At the ML-HSEsol level, LuAlTeO<sub>6</sub> [P-31c] shows a predicted band gap of 5.54 eV. At the ML-r²SCAN+rVV10 with HSE06 band edges level, Fm-3m Pt(111) on Fm-3m BaO(100) (remark: this method failed a lab check) shows an electron barrier of 1.64 eV. According to ML-r²SCAN+rVV10, single-layer platinum diselenide in contact with hafnium ditelluride has a unrelaxed work of separation of 0.25 J/m². At the ML-r2SCAN level, the intermetallic Hf<sub>2</sub>VRh(100) surface [P4/mmm] shows a surface energy of 2.19 J/m2. According to ML-r2SCAN, Bi2PtO4 [P-1] has a mean electron effective mass of 0.57 m_e. At the ML-r2SCAN level, amorphous Si40Sc32Na28 oxide (remark: a learned potential made the glass) shows a static dielectric constant of 8.8. At the ML-HSE06 level, Cs2KHg3F12 [R-3] shows a predicted band gap of 1.04 eV. At the ML model of a dielectric-dependent hybrid+SOC level, β-In<sub>0.5</sub>Al<sub>0.5</sub>GaO<sub>3</sub>/β-Ga<sub>1.5</sub>Al<sub>0.5</sub>O<sub>3</sub> (substrate: β-Ga<sub>2</sub>O<sub>3</sub>(001)) (remark: this method failed a lab check) shows a hole barrier from the first layer into the second of 0.20 eV. According to ML-r2SCAN, ordered Mg<sub>0.5</sub>Hg<sub>0.5</sub>O [R3m] has an electronic permittivity by r2SCAN of 4.98. According to ML-r²SCAN+rVV10, C<sub>15</sub>H<sub>10</sub>N<sub>4</sub> [P-1] has a bulk modulus of 13.0 GPa. At the ML-r²SCAN+rVV10 level, amorphous Li<sub>2</sub>O-doped SiO<sub>2</sub> (17.6 mol% Li<sub>2</sub>O) (remark: a learned potential made the glass) shows a density of 2.30 g/cm³. At the ML-r2SCAN level, the intermetallic Pt<sub>3</sub>SnBi<sub>5</sub>(0001) surface [P31m] shows an adsorption energy of Cl by r2SCAN of -0.50 eV.